crystal, space group, functional, CIELAB lightness L*
Ag2 Hf1 La2, R-3m, ML-r²SCAN+rVV10, 82.4
Cu1 Hf2 Rh3 Ti1, I4/mmm, ML-r²SCAN, 73.9
HfCd8Cu2, C2/m, ML-r²SCAN, 86.4
Fe3 In1 Ir2 Rh2, Cmme, ML-r²SCAN, 82.8
Ge3 La2 Mg3, Pmmm, ML-r²SCAN, 80.8
Hf4 Mn1 Zn3, P4/mmm, ML-r²SCAN, 78.1
B9 Fe6 Ga2 Ni12 Ta1, C2, ML-r²SCAN, 77.4
Ca2 Cr1 Ir1 Si2, Ibam, ML-r²SCAN, 73.0
Ir1 La1 P1 Pd1, P4/nmm, ML-r²SCAN, 70.9
Au7 Ba2 Zn1, P-4m2, ML-r²SCAN, 78.3
Ge1 Sc6 V6, P6/mmm, ML-r²SCAN, 77.5
B3 Mo1 Ti1, P21/m, ML-r²SCAN, 77.7
As5 Ba2 Hf1 Sc1 Zr1, P1, ML-r²SCAN, 67.7
La1 Mg4 Zr8, I4/mmm, ML-r²SCAN, 81.2
Fe1 Sc2 Zn1, Fm-3m, ML-r²SCAN, 72.4
Co2 In1 Pd1 Ti2 Zr3, Amm2, ML-r²SCAN, 79.4
Cr4 Cu3 Pt2 Rh18 Zr12, Cmcm, ML-r²SCAN, 78.3
Ag3Pd12Mn, P4/mmm, ML-r²SCAN, 83.1
Ca1 In1 Pd6 Rh1 Sc4 Zn8, C2, ML-r²SCAN, 79.5
Co2 Ge2 Sr1, R-3m, ML-r²SCAN, 72.4
Ge1 Ni1 Sc4, P4/mcc, ML-r²SCAN, 74.0
Ca2Cu3, Cmce, ML-r²SCAN, 82.9
B4 Mo1 Ta2 Zr1, Amm2, ML-r²SCAN, 76.5
Zn2ScTe4, R-3m, ML-r²SCAN+rVV10, 57.8